{"compound": "La₅Ir₂Au", "space_group": "I4/mcm, no. 140", "method": "ML-r²SCAN", "minimum unscreened plasma frequency [eV]": 2.20}